Machine-learning estimates, not calculations

At the ML-r2SCAN+rVV10 level, a monoclinic La2SiO5(010)/triclinic Te3SeO8(001) stack shows a work of separation of 0.61 J/m².
At the ML-r2SCAN+rVV10 level, a tetragonal Zr9S2(001)/cubic CsHgF3(100) stack (remark: this method failed a lab check: work of separation) shows a work of separation of 5.47 J/m².
According to ML-r2SCAN+rVV10, a hexagonal Nb2AlC(0001)/monoclinic Ga4GeO8(20-1) stack (remark: this method failed a lab check: work of separation) has a work of separation of 3.85 J/m².
According to ML-r2SCAN+rVV10, a cubic TaC(100)/monoclinic Ag2SiS3(001) stack (remark: this method failed a lab check: work of separation) has a work of separation of 0.75 J/m².
According to ML-r2SCAN+rVV10, a cubic ZnTe(100)/cubic CuI(110) stack has a work of separation of 0.2 J/m².
According to ML-r2SCAN+rVV10, a cubic K(100)/hexagonal Lu(10-10) stack has a work of separation of 0.74 J/m².
According to ML-r2SCAN+rVV10, a cubic LaSn3(100)/orthorhombic MoGe2(101) stack has a work of separation of 2.16 J/m².
At the ML-r2SCAN+rVV10 level, Pm-3m Sr3SnO(110) on P4/nmm SnO(001) (remark: this method failed a lab check: work of separation) shows a work of separation of 0.49 J/m².